Approximate values: calculated results with some random noise added.

The approximate r2SCAN (Ansatz, on a learned potential's structure, mesh ang: 45) value of the segregation energy normalised per defect for a Σ13(134) grain boundary in W with H in hole 2 is about -1.17 eV.
Method: approximate LDA (VASP, on a learned potential's structure, grain ang: 13, relaxed ang: 9); property: segregation energy normalised per defect; structure: a Σ5(210) grain boundary in Mo with vacancies at both the loose and tight sites; value: -2.17 eV.
Q: What is the approximate r2SCAN (VASP, on a learned potential's structure, grain ang: 15, mesh ang: 32, relaxed ang: 10) segregation energy normalised per defect for a Σ19(331) grain boundary in Rh with O at interstitial site 1? A: -1.20 eV.
According to approximate r2SCAN (Ansatz, relaxing), the segregation energy normalised per defect for a Σ27(115) grain boundary in Cu with Si at interstitial site 1 equals about -0.02 eV.
With exchange and correlation described by approximate HSE06 (VASP, on a learned potential's structure, mesh ang: 19), the segregation energy normalised per defect for a Σ7 (123) boundary in tungsten with hydrogen occupying interstitial position 2 is -0.88 eV.
For a system consisting of the Rh Σ11(113) grain boundary with H at interstitial sites 1 and 2, the approximate DFT (r2SCAN) segregation energy normalised per defect is about -0.31 eV.
For a Σ13(320) boundary in rhodium with one sulfur atom in interstice 1, another replacing the host atom at the tight site and silicon replacing the host atom at the loose site, the segregation energy normalised per defect at the approximate r2SCAN (VASP, on a learned potential's structure, mesh ang: 32) level of theory is -1.1 eV.
The short answer is that the approximate r2SCAN (Ansatz, relaxing) segregation energy normalised per defect for a 2-fold supercell of the Σ = 13 (510) CSL boundary in tungsten with S inserted in interstitial void 1 is about -3.58 eV.
The segregation energy normalised per defect for a Ru (101̄5) GB with C and O co-segregated to interstice 3 and the compressed substitutional site respectively, according to approximate r2SCAN (Ansatz, on a learned potential's structure, mesh ang: 32), is about -1.68 eV.
The short answer is that the approximate r2SCAN (VASP, on a learned potential's structure, cutoff ev: 450, mesh ang: 32, semicore: True) segregation energy normalised per defect for a Mo Σ13(510) GB with S substituted for Mo at the open site is -0.77 eV.
